Neural-network predictions (not simulated directly).

amorphous Ge33Se47Te20 was studied in an ML model of a learned potential, where its density equals 4.45 g/cc. Within an ML model of a learned potential, amorphous As$_{22}$Te$_{42}$S$_{36}$ is found to have a density of 4.42 g/cc. Within an ML model of a learned potential, amorphous Si$_{0.71}$Sc$_{0.29}$O$_{1.087}$N$_{0.512}$ is found to have a density of 2.91 g/cc. amorphous Al74As26 oxide was studied in an ML model of a learned potential, where its density equals 3.26 g/cc. amorphous Ga36Sn6S58 was studied in an ML model of a learned potential, where its density equals 3.53 g/cc. amorphous Si$_{0.42}$Sc$_{0.33}$Ta$_{0.25}$O$_{1.499}$N$_{0.307}$ was studied in an ML model of a learned potential, where its density equals 4.43 g/cc. amorphous 68.9SiO$_2$-11.1La$_2$O$_3$-20SrO (mol%) was studied in an ML model of a learned potential, where its density equals 3.60 g/cc. Within an ML model of a learned potential, amorphous 47.1Sc$_2$O$_3$-52.9SiO$_2$ (mol%) is found to have a density of 3.28 g/cc. amorphous Sb$_4$P$_{18}$Te$_{56}$Se$_{22}$ was studied in an ML model of a learned potential, where its density equals 5.15 g/cc. Within an ML model of a learned potential, amorphous As$_{10}$Sb$_{15}$Te$_{75}$ is found to have a density of 5.92 g/cc. amorphous Sb10As11Se79 was studied in an ML model of a learned potential, where its density equals 4.46 g/cc. Within an ML model of a learned potential, amorphous Si$_4$Sb$_{35}$Se$_{61}$ is found to have a density of 4.93 g/cc. Within an ML model of a learned potential, amorphous Ga$_6$Te$_{74}$S$_{20}$ is found to have a density of 5.27 g/cc. Within an ML model of a learned potential, amorphous Ga$_{13}$Ge$_{12}$Te$_{75}$ is found to have a density of 5.37 g/cc. amorphous 25Ta$_2$O$_5$-23.4Al$_2$O$_3$-38.7MgO-12.9Ga$_2$O$_3$ (mol%) was studied in an ML model of a learned potential, where its density equals 5.13 g/cc. Within an ML model of a learned potential, amorphous Si$_{0.57}$Sr$_{0.3}$Y$_{0.13}$O$_{0.818}$N$_{0.545}$ is found to have a density of 3.68 g/cc. amorphous Ge19Sb20S49Se12 was studied in an ML model of a learned potential, where its density equals 3.64 g/cc. Within an ML model of a learned potential, amorphous Si$_{0.87}$Mg$_{0.09}$La$_{0.04}$O$_{0.965}$N$_{0.617}$ is found to have a density of 2.86 g/cc. Within an ML model of a learned potential, amorphous Al39Si33La28 oxide is found to have a density of 3.80 g/cc. amorphous Ge$_{20}$Si$_{27}$Te$_{15}$S$_{38}$ was studied in an ML model of a learned potential, where its density equals 2.87 g/cc. Within an ML model of a learned potential, amorphous Si$_{0.7}$Sc$_{0.26}$Ta$_{0.04}$O$_{1.216}$N$_{0.45}$ is found to have a density of 3.10 g/cc. Within an ML model of a learned potential, amorphous Ga$_{15}$Sb$_6$Te$_{67}$S$_{12}$ is found to have a density of 5.38 g/cc. amorphous Ge$_9$Sb$_{12}$S$_{79}$ was studied in an ML model of a learned potential, where its density equals 2.75 g/cc. amorphous Si$_{0.5}$Al$_{0.5}$O$_{1.23}$N$_{0.347}$ was studied in an ML model of a learned potential, where its density equals 2.71 g/cc. amorphous Ge15As8Se44Te33 was studied in an ML model of a learned potential, where its density equals 4.64 g/cc. amorphous As$_{22}$Sb$_{16}$Se$_{62}$ was studied in an ML model of a learned potential, where its density equals 4.65 g/cc. amorphous Si$_{0.87}$Ta$_{0.07}$Al$_{0.06}$O$_{1.131}$N$_{0.583}$ was studied in an ML model of a learned potential, where its density equals 3.05 g/cc. amorphous Si$_{25}$Sb$_{13}$Se$_{62}$ was studied in an ML model of a learned potential, where its density equals 3.65 g/cc. amorphous La$_{0.5}$Si$_{0.5}$O$_{1.453}$N$_{0.198}$ was studied in an ML model of a learned potential, where its density equals 4.70 g/cc. amorphous Al80Si14Ta6 oxide was studied in an ML model of a learned potential, where its density equals 3.25 g/cc. amorphous 73.4TiO$_2$-20.2SiO$_2$-6.4Sc$_2$O$_3$ (mol%) was studied in an ML model of a learned potential, where its density equals 3.82 g/cc. Within an ML model of a learned potential, amorphous Ge29Sb12Si6Se53 is found to have a density of 4.55 g/cc.